# Surrogate-model predictions (not first-principles results)

At the ML-r²SCAN, quasi-harmonic to first order level, B$_2$LaN in #166 shows a mean linear thermal expansion at 300 K by r2SCAN of 7 10⁻⁶/K. At the ML-r2SCAN meta-GGA level, Li5Ca3GeN5 in P1 (at 300 K) shows an isotopically pure lattice thermal conductivity of 4 W/(m K). According to ML-HSE06 hybrid DFT, the (31-1) surface of Na2TiSe3 in C2/m (from the bulk band edges) has an ionization energy of 5.3 eV. According to ML-HSE06 hybrid DFT, C10H5BrF6O3S in P-1 has a predicted band gap of 4.5 eV. According to ML-r²SCAN+rVV10, the GaLiMg$_2$S$_4$ (001) surface in #121 has an ionization energy of 6.1 eV. At the ML-r²SCAN+rVV10 with HSE06 band edges level, the AlB2-type ThNi$_2$(0001)/tetragonal GeO$_2$(110) interface (remark: this method failed a lab check) shows an electron barrier of 0.1 eV. At the ML-r²SCAN with hybrid band edges level, a Ta$_{0.8}$Si$_{0.2}$O$_{2.4}$ gate dielectric on 4H-SiC (remark: a learned potential made the glass; this method failed a lab check) shows an electron barrier of 0.5 eV. According to ML-r2SCAN meta-GGA, the O$_5$TaV (101) surface in #92 has a surface energy of 0.9 J/m². According to ML-r2SCAN meta-GGA, the CaB$_5$O$_8$(OH)·H$_2$O (100) surface in #14 (from the bulk band edges) has an ionization energy of 7.7 eV. At the ML-r²SCAN+rVV10 with HSE06 band edges level, interstitial Se in GeSeS in P21/c (remark: further charges may be stable) shows a transition level above valence band (+1/0) of 0.5 eV. According to ML-r2SCAN meta-GGA, a-Hf$_{0.79}$Al$_{0.21}$O$_{0.76}$N$_{0.76}$ (remark: a learned potential made the glass) has a static dielectric constant of 22. At the ML-r²SCAN+rVV10 level, a Rh(111) contact to MoSe$_2$ monolayer shows a unrelaxed work of separation of 1.4 J/m². At the ML-r2SCAN meta-GGA level, a dilute Sn solute in La in Fm-3m shows a heat of solution from its element of -1.8 eV. According to an ML model of a dielectric-dependent hybrid + SOC, the junction between KTaO$_3$ and CaZrO$_3$ on a (001) KTaO$_3$ substrate (remark: this method failed a lab check) has a hole barrier from the first layer into the second of 0.3 eV. According to ML-r²SCANh, CsKAu2Se2 in Amm2 has a predicted band gap of 2.8 eV. According to ML-r2SCAN meta-GGA, a neutral missing As atom in AsAuSc$_3$ in #15 (μ_As at the As-rich limit) has a formation energy of 4.1 eV. At the ML-HSE06 hybrid DFT level, the Ba$_2$S$_4$Sn (100) surface in #25 (from the bulk band edges) shows an ionization energy of 5.6 eV. According to ML-r²SCAN+rVV10, As$_6$Ge$_6$Ir$_8$Mo$_3$S$_{14}$Se$_2$Te$_6$ in #143 (temperature: 300) has a mean lattice thermal conductivity with one isotope of each element at 300 K by the Boltzmann equation in r2SCAN of 21 W/(m K). At the ML-r2SCAN meta-GGA level, Hf$_3$Cr on a SiO$_2$ substrate (remark: a learned potential made the glass) shows a unrelaxed work of separation of 3.2 J/m². According to ML-r²SCAN+rVV10, zircon-type TbPO$_4$(110)/tetragonal CuInS$_2$(103) (remark: this method failed a lab check) has a work of separation of 0.7 J/m². According to ML-r²SCAN+rVV10 with HSE06 band edges, F-43m BN(110) on Cmc21 Bi2SiO5(110) has a valence offset (film less substrate) of 0.3 eV. At the ML-r2SCAN meta-GGA level, BaGa$_3$H$_2$N$_3$O$_2$ in #5 shows a formation energy of -1.2 eV per atom. At the ML-r²SCAN+rVV10 level, the AgBr$_4$Cl$_2$Rb$_2$Y (01$\bar{1}$) surface in #2 shows a surface energy of 0.3 J/m². At the ML-r2SCAN meta-GGA level, Ba2FeRuGa6 in R-3m shows a shear modulus of 37 GPa.